# Output of a DFT surrogate for known or invented materials (not calculations)

- Mn2RhPd3 in Fmmm: ML-r2SCAN meta-GGA σ$_{abs}$/V for a small spherical nanoparticle in water at λ = 700–1350 nm 4.1 μm²/μm³